Surrogate-model predictions for possibly hypothetical materials (not first-principles results)

Crystal, Symmetry, Theory, Predicted energy gap [eV]
Ni2Ga2O5, P41, ML-r²SCAN, 1.6
HgInSbTe, R3m, ML-r2SCAN+rVV10, 0.0